Crystal & Space group & Case & Functional & Remark & Result \\
\hline
tetragonal Gd2O2Se & I4/mmm & - & ML-DFT-HSE06 & - & electronic part of the relative permittivity (εel) 5.52 \\
tetragonal Cs5InTe4 & I-42m & neutral Cs-site vacancy (V(Cs)), cesium chemical potential at its upper limit & ML-DFT-r2SCAN & - & formation enthalpy 2.87 eV \\
Zn3In2F8 & C2/m & - & ML-r²SCAN+rVV10 & without LO-TO splitting & highest optical phonon frequency at Γ 431 1/cm \\
tetragonal AgAlGeTe4 & I-4 & - & ML-DFT-r2SCAN & - & ε(0) 12.5 \\
InAlAs (25% In)–GaAsSb (31.25% Sb) heterointerface, pseudomorphic on InP(001) & - & - & ML-HSE06 + spin-orbit coupling & this method failed a lab check & CBO (GaAs0.6875Sb0.3125 relative to In0.25Al0.75As) -0.47 eV \\
orthorhombic Ba2NiGe3 & Fmmm & - & ML-DFT-r2SCAN & - & formation enthalpy -0.58 eV atom⁻¹ \\
monoclinic Li4Sr2MgGe2N6 & C2/m & - & ML-DFT-r2SCAN & - & isotopically pure average lattice thermal conductivity at room temperature (r2SCAN, BTE) 3.7 W/(m K) \\
monoclinic Na14Ag3H7S8Br8 & C2 & temperature: 300 & ML-DFT-r2SCAN & - & isotopically pure average lattice thermal conductivity at room temperature (r2SCAN, BTE) 0.45 W/(m K) \\